Predictions of a model fitted to DFT for known or invented materials:

When SrRu2O4 (I41md) is calculated with ML-HSE06 hybrid DFT, the predicted band gap is 0.6 eV.
When bilayer Ta2S is calculated with ML-r²SCAN+rVV10 (remark: this method failed a lab check), the work of separation is 0.62 J/m².
When Ba2Pb(OH)6 (R-3) is calculated with ML-r2SCAN meta-GGA, the formation energy is -1.6 eV/atom.
When the (10-2) surface plane of Tl2ThS3 (P21/m) is calculated with ML-r²SCAN+rVV10, the surface energy is 0.3 J/m2.
We ran ML-r²SCAN+rVV10 on the (01-12) surface plane of AuSc2O3 (P-3m1) and found that its work function is 3.8 eV.
When Mg4PO5 (I4/m) is calculated with ML-r²SCAN+U (remark: without LO-TO splitting), the highest zone-center phonon is 686 cm-1.
When the (116) surface plane of Fe3RhPd (I4mm) is calculated with ML-r2SCAN meta-GGA, the adsorption energy of OH by r2SCAN is -0.9 eV.
We ran ML-r²SCAN+rVV10 on a Sr(001)/TiAl-terminated Ti3AlN(111) stack (remark: this method failed a lab check) and found that its work of separation is 1.7 J/m².
We ran ML-r²SCAN+U on the (001) surface plane of ZnInSnBr6 (C2) (from the bulk band edges) and found that its ionization potential is 6.2 eV.
When an amorphous SiO2/HfO2 stack with an oxide layer whose cations are 50% boron and 50% lanthanum is calculated with ML-r2SCAN meta-GGA (remark: a learned potential made the glass; this method failed a lab check; the HfO2 is largely crystalline), the threshold shift is -0.47 V.
We ran ML-r²SCAN+rVV10 on Cs3NaSr2Sb4Pb2 (P1) and found that its bulk modulus is 18 GPa.
We ran ML-r2SCAN meta-GGA on Y3ScIn2 (Cmmm) and found that its predicted band gap is 0.0 eV.